Calculated results with some random noise added

[approximate HSE06] α-Al2O3 (R-3c), C on the Al site next to Ga in place of one Al atom (remark: C_Al–Ga_Al(-1) has rearranged away from the named sites): binding energy (positive if they attract) (C_Al(-1) + Ga_Al(0) → C_Al–Ga_Al(-1)) = 0.55 eV
[approximate HSE06] 4H-SiC (P63mc), substitutional N on the C site directly beside N on the C sublattice: charge-conserving binding energy for N_C(+1) + N_C(+1) → N_C–N_C(+2) = -0.52 eV
[approximate r2SCAN] GaN (P63mc), Zr interstitial in the +4 charge state, wurtzite (remark: In r2SCAN a form with the displaced host atom further from the guest, or the host further rearranged, lies up to 0.2 eV below the lowest compact form): migration energy (within the (0 0 1) plane) = 1.07 eV
[approximate HSE06] monoclinic HfO2 (P21/c), substitutional Nb on the Hf site and substitutional Y on the Hf site on neighbouring sites: association energy for Nb_Hf(-1) + Y_Hf(-1) → Nb_Hf–Y_Hf(-2) = -0.51 eV
[approximate HSE06] zinc-blende GaAs, 1NN complex of one Si atom in place of a host As atom with Cu on the Ga sublattice (remark: Cu_Ga–Si_As can rearrange into a lower defect): binding energy (attraction positive) for Cu_Ga(-1) + Si_As(-1) → Cu_Ga–Si_As(-2) = -0.08 eV
[approximate HSE06] wurtzite AlN (P63mc), B on Al's site next to a vacancy of N (remark: B_Al–v_N can rearrange into a lower defect): energy released by the reaction B_Al(0) + v_N(0) → B_Al–v_N(0) = 0.71 eV